Approximate values from a learned model for materials that may not exist:

At the ML-r²SCAN level, Fe–Zr–Co–Si glass (57 at.% Fe, 16 at.% Zr, 5 at.% Co and 22 at.% Si) (remark: a learned potential made the glass; the modulus is about 15% above a fully relaxed glass's) shows an E-modulus of 142 GPa.